{"compound": "F-43m NbFeSb(110) on Pm-3m KMgH3(110)", "method": "ML-r2SCAN+rVV10", "dipole-induced potential shift at the interface [eV]": 1.05}
{"compound": "cubic VH2(111)/tetragonal LaCuOSe(102) interface", "method": "ML-r2SCAN+rVV10", "dipole-induced potential shift at the interface [eV]": 0.85}